| formula | symmetry | case | theory | remark | result |
|---|---|---|---|---|---|
| Cr(110) in contact with Ta-terminated CuAl2-structured Ta<sub>2</sub>B(001) | - | - | ML-r²SCAN+rVV10 | this method failed a lab check | work of separation 4.6 J/m² |
| Sc<sub>2</sub>Ti<sub>2</sub>VCrSi<sub>12</sub> | Pmmn | - | ML-r²SCAN | - | plasma frequency 2.4 eV |
| KLi2Hg3As2 | P3c1 | (10-11) surface | ML-RPBE | - | adsorption energy of H by RPBE 0.1 eV |
| Lu<sub>4</sub>Sc<sub>3</sub>O<sub>11</sub> | Pmna | - | ML-HSE06 | - | electronic permittivity 4.4 |